ML-DFT-HSE06 gives a Mg-on-Ag antisite defect in AgMgP3O9 in P-6c2, #188 (remark: further charges may be stable) a transition level ε(+1/0) measured from the VBM of 4.26 eV.